Estimated by a model fitted to DFT

crystal & theory & remark & result \\
\hline
R-3m KNdTe2(10-11) covered by Pnma IrGe(101) & estimated r2SCAN+rVV10 & this method failed a lab check: work of separation & work per unit area to separate the interface into two free surfaces 1 J m⁻² \\
Pbca ZnSb(100) covered by R-3m LiCoO2(10-14) & estimated r2SCAN+rVV10 & - & work per unit area to separate the interface into two free surfaces 0.61 J m⁻² \\
La(111)/diamond-structured C(110) & estimated r2SCAN+rVV10 & this method failed its lab check & reversible work per unit area to separate the interface into two free surfaces 3.91 J m⁻² \\
Cmcm TlI(111) covered by P6_3/mmc Zr2InN(0001) & estimated r2SCAN+rVV10 & this method failed a lab check: work of separation & work per unit area to separate the interface into two free surfaces 1.31 J m⁻² \\
P4mm BaTiO3(110) covered by Pnma CaTiO3(010) & estimated r2SCAN+rVV10 & - & work per unit area to separate the interface into two free surfaces 0.86 J m⁻² \\
P-3m1 Ge2Sb2Te5(0001) on P42/ncm AuI(001) & estimated r2SCAN+rVV10 & - & work per unit area to separate the interface into two free surfaces 0.22 J m⁻² \\
Ni(001) on Mo5Si3(101) (W5Si3 structure) & estimated r2SCAN+rVV10 & this method has passed no lab check, and failed one on pairs that react & reversible work per unit area to separate the interface into two free surfaces 4.46 J m⁻² \\
Cmcm Pd3S(001) covered by Im-3m Cr(110) & estimated r2SCAN+rVV10 & - & work per unit area to separate the interface into two free surfaces 3.63 J m⁻² \\
Fm-3m ThN(100) on Im-3m Mo(110) & estimated r2SCAN+rVV10 & - & work per unit area to separate the interface into two free surfaces 2.8 J m⁻² \\
P6_3/mmc LiO(10-10) covered by P4_2/mnm IrO2(100) & estimated r2SCAN+rVV10 & this method failed a lab check: work of separation & work per unit area to separate the interface into two free surfaces 0.97 J m⁻² \\
Cmcm NiB(010) covered by R-3m PtCoO2(0001) & estimated r2SCAN+rVV10 & - & work per unit area to separate the interface into two free surfaces 4.77 J m⁻² \\
P-62m Pt2Ge(11-21) covered by P6_3/mmc V2GaC(0001) & estimated r2SCAN+rVV10 & - & work per unit area to separate the interface into two free surfaces 4.89 J m⁻² \\
P4mm BaTiO3(110) on R3m MoS2(0001) & estimated r2SCAN+rVV10 & - & work per unit area to separate the interface into two free surfaces 0.37 J m⁻² \\
Al3Sc(111)/PbO(001) & estimated r2SCAN+rVV10 & this method failed a lab check: a work of adhesion's change between two substrates & reversible work per unit area to separate the interface into two free surfaces 0.52 J m⁻² \\
Fm-3m GeTe(110) covered by Fm-3m LiI(111) & estimated r2SCAN+rVV10 & - & work per unit area to separate the interface into two free surfaces 0.29 J m⁻² \\
Pbcn FeAl3Si2(100) covered by C2/m TaSb2(20-1) & estimated r2SCAN+rVV10 & - & work per unit area to separate the interface into two free surfaces 1.61 J m⁻² \\
Pm-3m CoAl(100) covered by Pm-3m SrMg(100) & estimated r2SCAN+rVV10 & - & work per unit area to separate the interface into two free surfaces 3.21 J m⁻² \\
Fm-3m HoN(100) covered by R-3m B(01-12) & estimated r2SCAN+rVV10 & - & work per unit area to separate the interface into two free surfaces 3.35 J m⁻² \\
I4/mmm Ba3In2O6(001) covered by Fm-3m Cu(110) & estimated r2SCAN+rVV10 & this method failed a lab check: work of separation & work per unit area to separate the interface into two free surfaces 1.19 J m⁻² \\
P4/nmm CaHCl(001) covered by P6/mmm ZrB2(0001) & estimated r2SCAN+rVV10 & this method failed a lab check: work of separation & work per unit area to separate the interface into two free surfaces 0.52 J m⁻² \\
Fm-3m LaH2(111) covered by Pm-3m Ti3AlC(111) & estimated r2SCAN+rVV10 & - & work per unit area to separate the interface into two free surfaces 2.38 J m⁻² \\
Pm-3m Ni3Ge(110) on I4/mcm Zr2Si(101) & estimated r2SCAN+rVV10 & - & work per unit area to separate the interface into two free surfaces 4.54 J m⁻² \\
Ima2 Ca2Ga2O5(110) covered by Fm-3m ThN(100) & estimated r2SCAN+rVV10 & this method failed a lab check: work of separation & work per unit area to separate the interface into two free surfaces 1.88 J m⁻² \\
R-3c CaCO3(0001) covered by P6_3/mmc Pt2Si3(0001) & estimated r2SCAN+rVV10 & this method failed a lab check: work of separation & work per unit area to separate the interface into two free surfaces 0.84 J m⁻² \\
I4/mcm TiSb2(112) on P-62m Pd2Ge(11-21) & estimated r2SCAN+rVV10 & - & work per unit area to separate the interface into two free surfaces 2.01 J m⁻² \\
F-43m HfPdSn(100) covered by P4_2/m PdS(001) & estimated r2SCAN+rVV10 & - & work per unit area to separate the interface into two free surfaces 2.74 J m⁻² \\
P6/mmm LaZn5(11-21) covered by I4_1/amd Sn(100) & estimated r2SCAN+rVV10 & - & work per unit area to separate the interface into two free surfaces 1.75 J m⁻² \\
Fd-3m TiW(100) [bcc (100)] covered by P4/mmm TaRu(110) & estimated r2SCAN+rVV10 & - & work per unit area to separate the interface into two free surfaces 4.8 J m⁻² \\
P-4m2 InGaAs2(001) [zincblende (100)] covered by Pm-3m SrZrO3(100) & estimated r2SCAN+rVV10 & - & work per unit area to separate the interface into two free surfaces 1.37 J m⁻² \\
P-4m2 HgCdTe2(100) [zincblende (110)] covered by Fm-3m BaO(100) & estimated r2SCAN+rVV10 & - & work per unit area to separate the interface into two free surfaces 0.5 J m⁻² \\
Tl(0001)/BeO(11−20) & estimated r2SCAN+rVV10 & this method failed a lab check: a work of adhesion's change between two substrates & reversible work per unit area to separate the interface into two free surfaces 0.39 J m⁻² \\
Cmcm SrSn(010) covered by P6_3/mmc Dy(10-11) & estimated r2SCAN+rVV10 & - & work per unit area to separate the interface into two free surfaces 1.11 J m⁻² \\